Machine-learning estimates, not calculations

## Fd-3m LaPt2(110) on Fm-3m CaF2(110)
estimated r2SCAN+rVV10 results
remark: this method failed a lab check: work of separation
work of separation per unit area: 1.19 J m-2

## trigonal Ni<sub>2</sub>In<sub>3</sub>(01-11)/tetragonal Ba<sub>2</sub>ZrO<sub>4</sub>(001)
estimated r2SCAN+rVV10 results
remark: this method failed a lab check: work of separation
work of separation per unit area: 0.84 J m-2

## NbB(111)–CuAu(101) interface
estimated r2SCAN+rVV10 results
remark: this method has passed no lab check, and failed one on pairs that react
interface separation energy: 3.21 J m-2

## tetragonal CoPt(100)/D03 Fe<sub>3</sub>Si(110)
estimated r2SCAN+rVV10 results
work of separation per unit area: 4.41 J m-2

## hexagonal BaAgP(10-12)/monoclinic As<sub>2</sub>Se<sub>3</sub>(010)
estimated r2SCAN+rVV10 results
work of separation per unit area: 0.9 J m-2

## C2/m Ta2Te3(20-1) on Fm-3m Ir(111)
estimated r2SCAN+rVV10 results
work of separation per unit area: 1.32 J m-2

## bcc Cr(100)/rock-salt MgO(100)
estimated r2SCAN+rVV10 results
remark: this method failed a lab check: work of separation
work of separation per unit area: 2.23 J m-2

## Imma NiFe2O4(100) [spinel (110)] on Fm-3m Rb2Se(110)
estimated r2SCAN+rVV10 results
work of separation per unit area: 1.15 J m-2

## cubic LaB<sub>6</sub>(111)/CsCl-type YbIn(111)
estimated r2SCAN+rVV10 results
work of separation per unit area: 1.63 J m-2

## NbN(110)–Ni(111) interface
estimated r2SCAN+rVV10 results
remark: this method has passed no lab check, and failed one on pairs that react
interface separation energy: 3.62 J m-2

## α-Th(100)/orthorhombic FeAl<sub>6</sub>(100)
estimated r2SCAN+rVV10 results
work of separation per unit area: 2.69 J m-2

## MgTiO<sub>3</sub>(0001)–TiAl(101) interface
estimated r2SCAN+rVV10 results
remark: this method failed a lab check: a work of adhesion's change between two substrates
interface separation energy: 1.72 J m-2

## C40 TaGe<sub>2</sub>(0001)/orthorhombic NbB(001)
estimated r2SCAN+rVV10 results
work of separation per unit area: 3.93 J m-2

## cubic Pd<sub>13</sub>Te<sub>3</sub>(111)/α-W(110)
estimated r2SCAN+rVV10 results
work of separation per unit area: 4.45 J m-2

## hexagonal GaN(11-20)/orthorhombic Na<sub>2</sub>PtO<sub>2</sub>(001)
estimated r2SCAN+rVV10 results
work of separation per unit area: 0.88 J m-2

## bcc Li(110)/trirutile MgTa<sub>2</sub>O<sub>6</sub>(101)
estimated r2SCAN+rVV10 results
remark: this method failed a lab check: work of separation
work of separation per unit area: 1.72 J m-2